Output of a DFT surrogate for real and hypothetical materials.

## Sr2Rh2Zn (Immm)
ML-r²SCAN results
S-wave velocity V_S: 2.03 km s⁻¹

## Sr2CuP2 (C2/m)
ML-r²SCAN results
S-wave velocity V_S: 3.02 km s⁻¹

## zirconyl carbonate (ZrO(CO3)) (Pbcm)
ML-r2SCAN+rVV10 results
S-wave velocity V_S: 3.66 km s⁻¹

## Pr3NO3 (Pnma)
ML-r²SCAN results
S-wave velocity V_S: 2.62 km s⁻¹

## Sc4NiRu2In (R-3m)
ML-r²SCAN results
S-wave velocity V_S: 2.57 km s⁻¹

## BaSrSiWO8 (R-3)
ML-r²SCAN results
S-wave velocity V_S: 2.60 km s⁻¹

## SrCr2SO6 (R3)
ML-r2SCAN+U results
S-wave velocity V_S: 3.25 km s⁻¹

## samarium hydroxide sulfate (Sm(SO4)(OH)) (P21/c)
ML-r²SCAN results
S-wave velocity V_S: 2.86 km s⁻¹